## 39.8SiO2-36SnO2-13In2O3-11.2Ta2O5 glass (mol%)
ML-r2SCAN meta-GGA results
remark: a learned potential made the glass
ε(0): 11.2

## LaY2Ni6 (P6/mmm)
ML-r2SCAN meta-GGA results
bulk modulus K: 106 GPa

## ordered Ba0.5Sr3.5MnTi3O12 (Amm2)
ML-r2SCAN+U results
hole mass: 1.81 m0

## Cu4GeC (P3m1)
ML-r2SCAN meta-GGA results
formation energy: 0.20 eV atom⁻¹